Machine-learning estimates, not calculations

compound & symmetry & system & method & migration barrier [eV] \\
\hline
zircon-type ZrSiO$_{4}$ & - & migration of the Be interstitial, doubly positive & ML-DFT-r2SCAN & 0.4 \\
zinc telluride (ZnTe) & - & Be–vacancy pair moving on the Zn sublattice, doubly negative & surrogate DFT-r2SCAN & 1.48 \\
SiC & F-43m & Co migration by the interstitial mechanism, 3C, charge +2 & ML-estimated DFT-HSE06 & 2.64 \\
cuprite Cu$_{2}$O & - & migration of the Si interstitial, doubly positive & estimated DFT-HSE06 & 0.75 \\
monoclinic ZrO$_{2}$ & - & migration of the vanadium interstitial, triply positive & ML-DFT-HSE06 & 2.34 \\
cadmium telluride (CdTe) & - & migration of the Sb interstitial, doubly positive & ML-DFT-r2SCAN & 0.71 \\
diamond-cubic C & - & migration of the Si interstitial, singly negative & surrogate DFT-HSE06 & 2.05 \\
WC-type TaN & - & Ag–vacancy pair moving on the N sublattice & surrogate DFT-r2SCAN & 4.85 \\
polar orthorhombic HfO$_{2}$ & - & migration of the Fe interstitial, doubly positive & estimated DFT-r2SCAN & 2.73 \\
SiO2 & P3221 & Te migration by the vacancy mechanism, α-quartz, on O's site, paired with a vacancy of O, charge +1 & ML-estimated DFT-r2SCAN & 4.55 \\
aluminum arsenide (AlAs) & - & migration of the Br interstitial, singly negative & ML-predicted DFT-HSE06 & 1.17 \\
gallium arsenide (GaAs) & - & migration of the Be interstitial, net charge 0 & estimated DFT-r2SCAN & 0.87 \\
aluminum nitride (AlN) & - & Sb–vacancy pair moving on the Al sublattice, singly negative & surrogate DFT-r2SCAN & 3 \\
ordered zincblende In$_{0.5}$Ga$_{0.5}$As & - & migration of the Ti interstitial, singly positive & estimated DFT-r2SCAN & 1.19 \\
WSe2 & P63/mmc & Te migration by the interstitial mechanism, bulk 2H, charge +2 & ML-estimated DFT-HSE06 & 1.33 \\